Estimates, from a fitted model

For each compound: ML-estimated volume modulus [GPa]; ML-estimated enthalpy of formation [eV atom⁻¹]; ML-estimated highest optical phonon frequency [meV]
Pnna SnMoO4, 191 -1.95 97.1
C2221 Na2Rh, 30.3 0.08 31.4
CuH2S2, 30.9 -0.22 305
Pm-3m SrSbO3, 137 -2.31 84.7
CoPdSb, 139 -0.31 28.2
GeO, 39.6 -1.41 70.7
Zn0.2024In0.0176Ni0.74Pt1.04, 223 -0.20 30.3
CoCl2O6, 23.1 -0.32 150
Mg5S7SeAu2, 58 -1.08 49.3
Dy3Al5O12, 189 -3.66 108
MnN3C, 76 -0.02 264
Zn2Si, 77 -0.06 32.6
Y2Lu, 43.5 -0.10 18.3
TmAl13CoC3, 113 -0.23 74.5
BaMnF3, 69 -3.39 45.2
La2SrAl2O7, 160 -3.62 92.3
R-3c Mg0.98Ce0.02CO3, 111 -2.32 185
TbV2, 82 0.04 33.5
LaNi4Ge12, 110 -0.30 33.9
GeC, 198 0.12 95.7
YF, 76 -2.86 39.3
Li0.98Ca0.032Fe0.968Mg0.02Si2O6, 115 -2.70 135
LaDyO3, 145 -3.83 74.4
HoI2, 21.4 -1.45 20.4